Estimates from a network trained on simulations for real and hypothetical materials (not first-principles results).

compound, functional, remark, separation work [J/m2]
PtP₂ (110) with an Y₂O₃ (110) overlayer, ML-r²SCAN+rVV10, this method failed a lab check, 1.39